At the ML-HSE06 hybrid DFT level, AuInHfO5 [P4212, no. 90] shows a low-frequency dielectric constant of 13.